# Output of a DFT surrogate (not first-principles results)

SrSiP₂ [C2/c], Si/P site exchange, charge: 0 by ML-r2SCAN+rVV10 → energy to exchange two nearby atoms 2.2 eV
NbS contact to Si(111) by ML-DFT-r2SCAN → interface energy 0.4 J/m²
LaPtSb [F-43m], Se on Sb's site by ML-DD-RSH-CAM (remark: further charges may be stable) → transition level above valence band (+1/0) 0.8 eV
Bi₂ZnCaSr [Cmc2₁] by ML-DFT-r2SCAN → electronic permittivity by r2SCAN 14
RhCr [P4/mmm] by ML-DFT-r2SCAN → shear modulus 111 GPa
a-SiO₂/(Pb,Ga)Ox/a-HfO₂ (Pb:Ga = 75:25 in the interlayer) by ML-DFT-r2SCAN (remark: a learned potential made the glass; this method failed a lab check; the HfO2 is largely crystalline) → threshold shift -0.77 V
Fd3̄m Si(111) with a Fdd2 PdF₄(100) overlayer by ML-r2SCAN+rVV10 with HSE06 band edges → valence offset (film less substrate) -1.6 eV
SrBaAsCl [R3m], (101̄1)-oriented surface by ML-r2SCAN+rVV10 → surface energy 0.6 J/m²
Ga₂Cu₂Te₃Se [C2/c] by ML-r2SCAN+rVV10 → shear modulus 29 GPa
CdSeO₄ (cadmium selenate) [F4̄3m] by ML-DFT-r2SCAN → bulk modulus 52 GPa
Zn2TeS [I-42d] by ML-r2SCAN+rVV10 → mean linear thermal expansion at 300 K 8 ppm/K
P-doped Cu at 750 K by ML-DFT-r2SCAN → free energy of segregation to grain boundaries -0.8 eV
NiAuTe [P4/nmm], (111) surface by ML-DFT-PBEsol → work function 4.7 eV
Ga₂Ni₈Sb [C2/m] by ML-DFT-r2SCAN → predicted band gap 0.0 eV
MnGa₂S₄ (manganese gallium sulfide) [Pm] by ML-r2SCAN+rVV10 (remark: without LO-TO splitting) → top optical phonon 403 cm⁻¹
Hf₇TeO₁₆ [P2₁], O vacancy migration, ion charge: -2, path: the easiest by ML-r2SCAN on a learned potential's paths → migration barrier 1.0 eV
MoRuMg₃ [C2/m] by ML-DFT-r2SCAN → plasma frequency 3.2 eV
HgRb₂SiSe₄ [I4̄2m], Se vacancy migration, ion charge: -2, path: the easiest by ML-r2SCAN on a learned potential's paths → migration barrier 0.7 eV
ScVO₄ (scandium orthovanadate) [I4₁/amd], Mn-for-Sc substitution by an ML model of the study of a defect (r2SCAN, against HSE06's band edges, with one trapped carrier's self-interaction removed) (remark: further charges may be stable) → defect's formation energy in mid-gap, under the growth that favours it 0.9 eV
AgSr₂P₂ [P3̄] by ML-DFT-HSE06 → predicted band gap 0.5 eV
ThZrO4 [P-1] by ML-DFT-r2SCAN → static permittivity 22
48.1Al₂O₃·37HfO₂·8.9ZrO₂·5.9SiO₂ glass by ML-DFT-r2SCAN (remark: a learned potential made the glass) → static dielectric constant 12
amorphous Si91Ni9 oxynitride with 50% N by ML-r2SCAN with HSE06's shift (remark: a learned potential made the glass; this method failed a lab check) → predicted Tauc gap 4.2 eV
SbOF₃ [Immm] by ML-DFT-HSE06 → predicted band gap 4.1 eV